Machine-learning estimates, not calculations

Task: estimate the estimated hybrid DFT (HSE06) result for Hf_In–Liᵢ in bixbyite indium sesquioxide.
Answer: binding energy (isolated defects minus complex) for Hf_In⁺ + Liᵢ⁺ → (Hf_In–Liᵢ)²⁺ -0.34 eV

Q: What does ML-hybrid DFT (HSE06) give for Na_Sn–Nb_Sn in tetragonal stannous oxide?
A: The binding energy (isolated defects minus complex) for n-type limit, E_F = E_c is 0.31 eV.

Q: What does ML-DFT (r2SCAN) give for interstitial iron (Feᵢ) diffusion in scandium(III) oxide (Ia3̄) (bixbyite, q = 0)?
A: The migration barrier is 0.86 eV.

Q: What does surrogate hybrid DFT (HSE06) give for Mg_C–Crᵢ in cubic diamond (carbon)?
A: The binding energy (isolated defects minus complex) for Mg_C²⁻ + Crᵢ⁺ → (Mg_C–Crᵢ)⁻ is 3.92 eV.

Q: What does estimated hybrid DFT (HSE06) give for Al_Zn–Crᵢ in IGZO (P2/m) (chemically ordered alloy)?
A: The binding energy (isolated defects minus complex) for Al_Zn⁺ + Crᵢ³⁺ → (Al_Zn–Crᵢ)⁴⁺ is -1.24 eV.

Q: What does ML-predicted hybrid DFT (HSE06) give for Hᵢ–Kᵢ in sapphire (aluminium oxide)?
A: The binding energy (isolated defects minus complex) for n-type limit, E_F = E_c is 0.26 eV.

Q: What does ML-predicted hybrid DFT (HSE06) give for Ge_La–V_La in rhombohedral lanthanum aluminum oxide (R3̄c)?
A: The binding energy (isolated defects minus complex) for Ge_La⁺ + V_La⁰ → (Ge_La–V_La)⁺ is 0.69 eV.

Task: estimate the ML-hybrid DFT (HSE06) result for C_O–I_O in beta-gallia (C2/m).
Answer: binding energy (isolated defects minus complex) for neutral pair from neutral constituents 1.05 eV

Task: estimate the estimated hybrid DFT (HSE06) result for Hf_Ga–Na_Ga in cubic gallium(III) phosphide.
Answer: binding energy (isolated defects minus complex) for neutral pair from neutral constituents 2.53 eV

Q: What does ML-hybrid DFT (HSE06) give for As_Zr–Se_O in monoclinic zirconium oxide (P2₁/c) (remark: shallow levels aren't counted)?
A: The E_c − ε(3+/+) is 3.79 eV.

Task: estimate the ML-hybrid DFT (HSE06) result for vacancy-mediated silicon diffusion on the oxygen sublattice in hafnium dioxide (P2₁/c) (monoclinic, q = +2).
Answer: migration barrier 2.76 eV

Q: What does ML-predicted hybrid DFT (HSE06) give for Cuᵢ–Liᵢ in diamond cubic silicon (Fd3̄m)?
A: The binding energy (isolated defects minus complex) for Cuᵢ⁺ + Liᵢ⁺ → (Cuᵢ–Liᵢ)²⁺ is -0.23 eV.

Task: estimate the estimated hybrid DFT (HSE06) result for Sc on C's site next to Ti on C's site in 4H-SiC (P63mc).
Answer: binding energy (isolated defects minus complex) for Sc_C⁰ + Ti_C⁰ → (Sc_C–Ti_C)⁰ 0.73 eV

Task: estimate the ML-predicted hybrid DFT (HSE06) result for Li on Zr's site next to W on Si's site in ZrSiO4 (I41/amd).
Answer: binding energy (isolated defects minus complex) for neutral pair from neutral constituents 6.91 eV

Task: estimate the ML-estimated DFT (r2SCAN) result for vacancy-mediated phosphorus diffusion on the oxygen sublattice in titania (I4₁/amd) (anatase, q = +1).
Answer: migration barrier 2.09 eV

Task: estimate the estimated hybrid DFT (HSE06) result for O_Ge–Coᵢ in diamond-cubic germanium (remark: shallow levels aren't counted).
Answer: ε(+/0) − E_v 0.35 eV

Q: What does ML-hybrid DFT (HSE06) give for Al on Ga's site next to Nb on Ga's site in wurtzite GaN (P63mc) (remark: shallow levels aren't counted)?
A: The ε(2+/+) − E_v is 2.08 eV.

Q: What does ML-predicted hybrid DFT (HSE06) give for Se_As–Si_Ga in CuAu-type InGaAs₂ (chemically ordered alloy)?
A: The binding energy (isolated defects minus complex) for Se_As⁺ + Si_Ga⁺ → (Se_As–Si_Ga)²⁺ is -0.56 eV.

Q: What does ML-predicted hybrid DFT (HSE06) give for Ga_Sb–Naᵢ in zinc-blende gallium antimonide (F4̄3m)?
A: The binding energy (isolated defects minus complex) for Ga_Sb⁻ + Naᵢ⁺ → (Ga_Sb–Naᵢ)⁰ is 0.45 eV.

Task: estimate the ML-estimated hybrid DFT (HSE06) result for Coᵢ–Cuᵢ in HZO (Pc) (chemically ordered alloy) (remark: shallow levels aren't counted).
Answer: ε(3+/2+) − E_v 2.49 eV

Q: What does surrogate hybrid DFT (HSE06) give for Mo_Be–Feᵢ in alpha-beryllia (remark: shallow levels aren't counted)?
A: The ε(0/−) − E_v is 7.73 eV.

Task: estimate the ML-predicted hybrid DFT (HSE06) result for interstitial zirconium (Zrᵢ) diffusion in zinc(II) selenide (F4̄3m) (zinc-blende, q = +1).
Answer: migration barrier 1.5 eV

Task: estimate the ML-predicted hybrid DFT (HSE06) result for interstitial tantalum (Taᵢ) diffusion in stannic oxide (P4₂/mnm) (rutile, q = +2).
Answer: migration barrier 1.7 eV

Q: What does ML-predicted hybrid DFT (HSE06) give for W on Mo's site next to interstitial Mn in 2H-MoS2 (P63/mmc)?
A: The binding energy (isolated defects minus complex) for W_Mo⁰ + Mnᵢ⁰ → (W_Mo–Mnᵢ)⁰ is 0.05 eV.